Predictions of a model fitted to DFT for possibly hypothetical materials (not simulated directly)

ML-r²SCAN gives tetragonal SiTi$_2$ZnN [P4/mmm, No. 123] a minimum unscreened plasma frequency of 3.5 eV. ML-r²SCAN gives triclinic K$_3$HfTiAgSe$_6$ [P-1, No. 2] a gap to the next-higher conduction band of 0.1 eV.